Values estimated by a neural network for real and hypothetical materials:

We ran ML-r2SCAN on U₃Ir₃Sb₄ [I4̄3d, no. 220] and found that its predicted energy gap is 0.00 eV.

When amorphous Ta₂O₅–GeO₂–ZrO₂ (34.2 mol% Ta₂O₅, 47 mol% GeO₂, 18.8 mol% ZrO₂) is calculated with ML-r2SCAN+rVV10 (remark: a learned potential made the glass), the Young's modulus of elasticity is 81 GPa.

When K₃NaOsO₆ [R3̄c, no. 167] is calculated with ML-r2SCANh, the electronic contribution to the dielectric constant is 3.49.

When the ZnSe(001)/YIr interface is calculated with ML-r2SCAN with HSE06 band edges (remark: this method failed a lab check), the φBn is 0.60 eV.

When P-3m1 PtSe2(0001) on Fd-3m Ge(100) is calculated with ML-r2SCAN+rVV10 (remark: this method failed a lab check), the ideal work of separation is 0.68 J/m2.

We ran ML-r2SCAN on an isolated Zn solute atom in Ru [P6₃/mmc, no. 194] and found that its E_sol relative to the pure solute element is 0.47 eV.

We ran ML-r2SCAN with hybrid band edges on amorphous Ti2Sc2O7 on monolayer MoS2 (remark: a learned potential made the glass; this method failed a lab check) and found that its CBO (Ti₂Sc₂O₇ relative to MoS₂) is 1.33 eV.

We ran ML-r2SCAN on the (101̄) surface plane of Ta₃NbO₈ [Cc, no. 9] and found that its IP is 4.25 eV.

We ran ML-r2SCAN on LaZn3Ga3 [P21/m] and found that its predicted energy gap is 0.00 eV.

When the (Se_Si + Si_Se) defect complex in SiSe₂ [I4/mcm, no. 140] (charge: 0) is calculated with ML-r2SCAN, the formation energy of a close antisite pair is 4.34 eV.

We ran ML-r2SCAN on the (01-12) surface of U4Nb7Ga2Te2S8 [R-3m] and found that its E_vac − EF is 3.86 eV.

We ran ML-r2SCAN on Ti₂AuGa [P4/mmm, no. 123] and found that its predicted energy gap is 0.00 eV.